crystal, symmetry, system, functional, remark, result
β-Al0.75In0.5Ga0.75O3/β-Al0.75In0.25GaO3 on β-Al0.75In0.25GaO3(−201), -, -, an ML model of a dielectric-dependent hybrid+SOC, this method failed a lab check, valence band offset E_v(β-Al0.75In0.5Ga0.75O3) − E_v(β-Al0.75In0.25GaO3) 0.26 eV
Hf4 Ru5 V1, No. 123, -, ML-r2SCAN, -, rigidity modulus 102 GPa
1L Sb2Te3/CoSi2(111), -, -, ML-r2SCAN+rVV10 with HSE06 band edges, this method failed a lab check, electron injection barrier -0.03 eV
Ge–P0.7Hf0.3O2.35 interface, -, -, ML-r2SCAN with hybrid band edges, a learned potential made the glass; this method failed a lab check, electron barrier height 4.26 eV
Pt1 Ru1 Sb1 Ta2 Y1, No. 160, -, ML-HSE06, -, predicted E_gap 1.12 eV
Au(111) on AlAs(110), -, -, ML-r2SCAN+rVV10 with HSE06 band edges, this method failed a lab check, electron injection barrier 1.00 eV
1L SnS2/Ti2CCl2, -, -, ML-r2SCAN+rVV10 with HSE06 band edges, this method failed a lab check, electron injection barrier 0.25 eV
Ca7 Cr1 O32 Ta1 Te7, No. 1, -, ML-r2SCAN+U+rVV10, -, predicted E_gap 1.80 eV
Zr, No. 191, dilute Ni solute, ML-r2SCAN, -, heat of solution with respect to the pure elemental solute 0.53 eV
"AlAs0.125P0.375Sb0.5/In0.8125Ga0.1875As0.375P0.625, strained to InP (001)", -, -, ML-HSE06+SOC, this method failed a lab check, conduction band offset E_c(In0.8125Ga0.1875As0.375P0.625) − E_c(AlAs0.125P0.375Sb0.5) -0.53 eV
Co2 Cu7 Ga14 Sc1 Zr15(213) slab, No. 107, -, an ML model of the study of adsorption in HSE06+D4 (starting from r2SCAN's structures), -, E_ads of OH (HSE06+D4) -2.46 eV
W2C(111) on PbSe(100), -, -, ML-r2SCAN+rVV10 with HSE06 band edges, this method failed a lab check, electron injection barrier -0.21 eV